Values estimated by a neural network for possibly hypothetical materials

amorphous Ge0.82Ta0.18OxNy (N/(N+O) = 0.12) | ML-r²SCAN (remark: a learned potential made the glass) | formation energy per atom (ΔEf): -2.07 eV atom⁻¹